These calculated values have been blurred a little, so none is exact.

Based on approximate r²SCAN+rVV10, the work of separation for Fm-3m calcium(100) on top of P4/nmm zirconium silicon sulfide (001) is estimated at about 1.57 J/m².
In approximate r²SCAN+rVV10, the work of separation associated with I23 Bi12GeO20(110) on P-4m2 AlInAs2(112) [zincblende (110)] is 0.82 J/m².
Turning to R-3m Pt₃Te₄(0001) on top of C2/m manganese phosphorus trisulfide (001) (remark: this method failed a lab check: work of separation), the approximate r²SCAN+rVV10 work of separation amounts to about 0.5 J/m².
When I41md NbP(001) on C2/m NbSb2(20-1) is treated with approximate r²SCAN+rVV10, the work of separation is 2.8 J/m².
